Estimates, from a fitted model

For each compound: ML-estimated Debye characteristic temperature [K]; ML-estimated melting point T_m [K]; ML-estimated enthalpy of formation ΔH_f [eV/atom]; ML-estimated thermal conductivity [W/(cm K)]; ML-estimated coefficient of linear thermal expansion [ppm/°C]
AsMgMn: 317 1428 -0.52 0.0407 19
TlS2F13: 142 204 -1.85 0.0072 35
CsHoTe2: 164 1605 -1.60 0.0122 18
V2TaGe3: 421 1699 -0.35 0.057 10
LuSiPt: 269 2096 -1.20 0.174 11
Y6As23: 288 1237 -0.66 0.0299 11
SmGaGe: 339 1492 -0.74 0.0258 14
Mg2.99Y0.01Sb1.38Bi0.62: 203 1212 -0.45 0.0124 21
Zr0.7Cr2.3: 435 1879 -0.01 0.266 9
SnBiS2: 176 924 -0.42 0.0227 14
AlV2N: 666 2094 -0.83 0.279 9
Cr19Cu9Fe19Pd34Rh19: 339 1441 -0.12 0.203 13
SmFe2O2: 366 1829 -2.00 0.064 13
YNi9Ge4: 363 1472 -0.43 0.090 13
BaCuSbF: 227 1271 -1.84 0.0207 20
Ca3YAg3: 197 928 -0.29 0.355 21